Approximate values from a learned model (not first-principles results)

Y2MnAl3 [P6_3/mmc] / ML-DFT-r2SCAN / ΔHf -0.5 eV atom⁻¹
Tm5Pb3Ge [P6_3/mcm], (10-12) face / ML-DFT-r2SCAN / work function Φ 3.6 eV
ZnB2Se4 [Pban] / ML-r²SCAN+rVV10 / hole effective mass 0.8 m₀
CsAg2Se4 [I-42m], (001) face / ML-DFT-r2SCAN / E_surf 0.1 J m⁻²
PtGa2/O-terminated diamond(110) interface / ML-DFT-r2SCAN / interfacial energy σ 0.4 J m⁻²
P-4m2 Si3Ge(112) [diamond structure (110)] on top of Fm-3m K2Pt(111) / ML-r²SCAN+rVV10 (remark: this method failed a lab check) / work of separation per unit area 0.9 J m⁻²
ZnFeInF6 [P312] / ML-DFT-r2SCAN (remark: without LO-TO splitting) / highest optical phonon frequency at Γ 462 1/cm
Sr2Mg3O5 [Pmmn], (001) surface / ML-DFT-r2SCAN / E_surf 0.9 J m⁻²